Calculated results with some random noise added

Crystal  Space group  Case  Theory  Remark  Result
sinoite (Si2N2O)  -  vacancy on the Si site beside substitutional O on the N sublattice  approximate HSE06  O_N–v_Si can rearrange into a lower defect; v_Si(-3) may not be converged; v_Si can rearrange into a lower defect  energy lowering upon pairing, O_N(+1) + v_Si(-3) → O_N–v_Si(-2) 4.47 eV
4H-SiC  P63mc  N-on-C substitution directly beside the C_Si substitutional defect  approximate HSE06  -  complex binding energy, C_Si(0) + N_C(+1) → C_Si–N_C(+1) 0.56 eV
beta-Si3N4  -  V_N defect as a nearest neighbour of the V_Si defect  approximate HSE06  v_Si can rearrange into a lower defect  energy released by the reaction v_N(+2) + v_Si(0) → v_N–v_Si(+2) 4.03 eV
hafnon, HfSiO4  -  F_O-V_Hf complex  approximate HSE06  the host may rearrange around F_O–v_Hf(+2); a lower state of F_O–v_Hf(+2) may be missing; the host may rearrange around v_Hf(+1)  binding energy (positive if they attract) (F_O(+1) + v_Hf(+1) → F_O–v_Hf(+2)) 1.21 eV
In2O3  -  interstitial Ni atoms carrying total charge +2, bixbyite, unpaired electrons: 2  approximate r2SCAN  -  migration energy (in all three dimensions) 1.9 eV
wurtzite ZnO  -  vacancy of Zn next to interstitial H  approximate HSE06  -  binding energy associated with v_Zn(-2) + H_i(+1) → v_Zn–H_i(-1) 2.48 eV
BN  -  interstitial Cl with charge +1, hexagonal  approximate r2SCAN  The lowest form's or the saddle's largest moves, in the smaller cell and then in HSE06, add up to over 0.8 Å, so HSE06's value is less sure  long-range migration barrier (within the (0 0 1) plane) 0.04 eV
rhombohedral LaAlO3  -  complex of substitutional Mg on the Al sublattice and Sr at a La site  approximate HSE06  -  binding energy (positive if they attract) (Mg_Al(0) + Sr_La(0) → Mg_Al–Sr_La(0)) 0.36 eV
diamond  -  As on C moving with a neighbouring V_C in the -1 charge state  approximate r2SCAN  r2SCAN's barrier changed by -0.77 eV from the smaller supercell to the larger, so it may not be converged in the cell's size  migration energy (in all three dimensions) 8.59 eV
α-Al2O3  -  Ge at a site normally held by Al in the first coordination shell of one Y atom in place of a host Al atom  approximate HSE06  -  defect-pair binding energy for Ge_Al(+1) + Y_Al(0) → Ge_Al–Y_Al(+1) -0.13 eV
2H-WS2  -  nearest-neighbor pair of tantalum replacing a tungsten atom and carbon replacing a sulfur atom  approximate HSE06  -  reaction energy gain for C_S(-1) + Ta_W(-1) → C_S–Ta_W(-2) -1.02 eV
InP  F-43m  potassium migration by the interstitial mechanism, zinc-blende, charge +1  approximate r2SCAN  -  migration barrier (in all three dimensions) 1.6 eV
2H-AlN  -  Zn replacing an Al atom next to a vacancy on the N site  approximate HSE06  -  0/-1 thermodynamic level below the CBM 0.22 eV
wurtzite GaN  P63mc  Cd_Ga substitutional defect directly beside the S-on-N substitution  approximate HSE06  -  transition level above valence band (+1/0) 0.24 eV
monoclinic ZrO2  -  1NN complex of the N_O substitutional defect with substitutional Cl on the O site  approximate HSE06  Cl_O–N_O(+5) may not be converged  binding energy (attraction positive) for Cl_O(+1) + N_O(+4) → Cl_O–N_O(+5) -0.23 eV
zinc-blende AlAs  -  interstitial H atom in the -1 charge state  approximate r2SCAN  -  diffusion barrier (in all three dimensions) 1.35 eV
zinc-blende CdTe  F-43m  interstitial H beside substitutional Ag on the Cd sublattice  approximate HSE06  -  binding energy for E_F pinned at the valence band's top 1.06 eV
α-quartz SiO2  -  one K atom in an interstitial position adjacent to Mg on the Si sublattice  approximate HSE06  -  transition level above valence band (0/-1) 2.78 eV
monoclinic HfO2  P21/c  first-neighbour pair formed by one Mg atom in place of a host Hf atom and a single Mg atom replacing Hf  approximate HSE06  Mg_Hf–Mg_Hf(-4) may not be converged  binding energy (Fermi level at the conduction band's bottom) -1.01 eV
HfZrO4  Pc  Sr occupying one Hf site as a nearest neighbour of substitutional Al on the Hf site, an ordered alloy  approximate HSE06  the host may rearrange around Al_Hf–Sr_Hf(0); the host may rearrange around Al_Hf–Sr_Hf(-1)  0/-1 ionization level above the VBM 0.46 eV
β-Ga2O3  -  Hf on Ga's site next to Li on Ga's site  approximate HSE06  -  transition level above valence band (0/-1) 1.04 eV
Cu  Fm-3m  Pt on Cu moving with a neighbouring V_Cu, fcc  approximate r2SCAN  -  activation energy for migration (in all three dimensions) 0.99 eV
ZnSe  -  diffusing W interstitials, q = +3, zinc-blende, unpaired electrons: 3  approximate r2SCAN  -  activation energy for migration (in all three dimensions) 1.06 eV
zinc-blende GaP  -  single Zn atom replacing Ga directly beside a single Ga vacancy  approximate HSE06  Zn_Ga–v_Ga can rearrange into a lower defect; v_Ga can rearrange into a lower defect  binding energy (positive if they attract) (Fermi level at the conduction band's bottom) -0.93 eV
Pt  Fm-3m  silicon migration by the vacancy mechanism, fcc, on Pt's site, paired with a vacancy of Pt  approximate r2SCAN  The final single points moved r2SCAN's barrier by -0.10 eV, so it depends on the k-points, or on which electronic state a run finds  migration barrier (in all three dimensions) 0.38 eV
SiGe, ordered as zinc blende (the real alloy is random)  -  B on Ge's site next to a vacancy of Si  approximate HSE06  -  position of the -1/-2 level above the VBM 0.55 eV
rutile GeO2  -  Sb on Ge's site next to interstitial H  approximate HSE06  -  binding energy (positive if they attract) (between neutral defects) -0.84 eV
bixbyite Sc2O3  -  extra H atom between lattice sites with N occupying one O site as its nearest neighbour  approximate HSE06  -  binding energy (attraction positive) for N_O(-1) + H_i(-1) → N_O–H_i(-2) -0.02 eV
zinc-blende GaAs  -  Si substituting for Ga in the first coordination shell of substitutional Be on the Ga site  approximate HSE06  -  binding energy at E_F = mid-gap 0.05 eV